1. Rb$_3$AsPH$_3$O$_8$ [#12]: ML-r²SCAN electronic permittivity by r2SCAN 2.35
2. Sc$_3$Ga$_6$N$_5$O$_{26}$ [#166]: ML-HSE06, on the structure from r2SCANh electronic permittivity in HSE06 3.16
3. KTaSb$_2$O$_6$ [#164]: ML-HSE06, on the structure from r2SCAN electronic permittivity in HSE06 3.51
4. ordered Hf$_{0.5}$Zr$_{0.5}$O$_2$ [#88]: ML-r²SCAN electronic permittivity by r2SCAN 4.91